Rough figures, taken from calculations and perturbed at random

We ran approximate HSE06 hybrid DFT on Y at the Hf position paired with N at the O position (Y_Hf–N_O) in monoclinic HfO2 and found that its (4+/3+) thermodynamic transition level above the valence band edge is 0.45 eV.
When Mg at the Al position paired with Ge at the Al position (Mg_Al–Ge_Al) in alpha-Al2O3 is calculated with approximate HSE06 hybrid DFT, the (+/0) thermodynamic transition level above the valence band edge is 0.26 eV.
We ran approximate HSE06 hybrid DFT on Be on Si's site next to Mg on Si's site in 4H-SiC [P63mc] (remark: at or just beyond a band edge in HSE06) and found that its (+/0) thermodynamic transition level above the valence band edge is -0.02 eV.
When substitutional Te paired with substitutional Ga (Te_Si–Ga_Si) in diamond cubic Si is calculated with approximate HSE06 hybrid DFT, the (+/0) thermodynamic transition level above the valence band edge is 0.68 eV.
We ran approximate HSE06 hybrid DFT on La at the Zr position paired with Al at the Hf position (La_Zr–Al_Hf) in HfZrO4 [Pc, monoclinic] (ordered alloy structure) (remark: the host may rearrange around Al_Hf–La_Zr(+1); a lower state of Al_Hf–La_Zr(+1) may be missing; Al_Hf–La_Zr(0) can rearrange into a lower defect; the host may rearrange around Al_Hf–La_Zr(0); Al_Hf–La_Zr can rearrange into a lower defect) and found that its (+/0) thermodynamic transition level above the valence band edge is 0.91 eV.
When Ga on Sn's site next to In on Sn's site in rutile SnO2 [P42/mnm] is calculated with approximate HSE06 hybrid DFT (remark: the host may rearrange around Ga_Sn–In_Sn(0)), the (0/−) thermodynamic transition level above the valence band edge is 1.12 eV.
We ran approximate HSE06 hybrid DFT on N at the O position paired with Ag at the Zn position (N_O–Ag_Zn) in wurtzite ZnO and found that its (0/−) thermodynamic transition level above the valence band edge is 1.81 eV.
We ran approximate HSE06 hybrid DFT on an O vacancy paired with C at the O position (V_O–C_O) in m-ZrO2 and found that its (0/−) thermodynamic transition level above the valence band edge is 4.42 eV.
When C at the N position paired with Be at the B position (C_N–Be_B) in c-BN is calculated with approximate HSE06 hybrid DFT, the (0/−) thermodynamic transition level above the valence band edge is 1.59 eV.
We ran approximate HSE06 hybrid DFT on F at the N position paired with C at the Ga position (F_N–C_Ga) in wurtzite GaN (remark: the host may rearrange around C_Ga–F_N(-1); at or just beyond a band edge in HSE06) and found that its (0/−) thermodynamic transition level above the valence band edge is 3.06 eV.
When Zr at the Ga position paired with Cl at the O position (Zr_Ga–Cl_O) in monoclinic Ga2O3 is calculated with approximate HSE06 hybrid DFT (remark: the host may rearrange around Cl_O–Zr_Ga(0); at or just beyond a band edge in HSE06), the (2+/0) thermodynamic transition level above the valence band edge is 4.38 eV.
When Zr at the Si position paired with Hf at the Si position (Zr_Si–Hf_Si) in alpha-quartz SiO2 [P3_221, trigonal] is calculated with approximate HSE06 hybrid DFT, the (+/0) thermodynamic transition level above the valence band edge is 0.51 eV.
We ran approximate HSE06 hybrid DFT on Ge on Y's site next to a vacancy of O in cubic Y2O3 [Ia-3] and found that its (3+/+) thermodynamic transition level above the valence band edge is 2.51 eV.
When C on O's site next to Zr on In's site in bixbyite In2O3 [Ia-3] is calculated with approximate HSE06 hybrid DFT (remark: C_O–Zr_In(+7) may not be converged; the host may rearrange around C_O–Zr_In(+5); C_O–Zr_In(+5) may not be converged), the (7+/5+) thermodynamic transition level above the valence band edge is 0.83 eV.
We ran approximate HSE06 hybrid DFT on a Zn vacancy paired with Sn at the Ga position (V_Zn–Sn_Ga) in InGaZnO4 [P2/m, monoclinic] (ordered alloy structure) (remark: the host may rearrange around Sn_Ga–v_Zn(+2); a lower state of Sn_Ga–v_Zn(+2) may be missing) and found that its (2+/−) thermodynamic transition level above the valence band edge is 0.75 eV.
When F at the O position paired with F at the O position (F_O–F_O) in sinoite (Si2N2O) is calculated with approximate HSE06 hybrid DFT, the (0/2−) thermodynamic transition level above the valence band edge is 4.79 eV.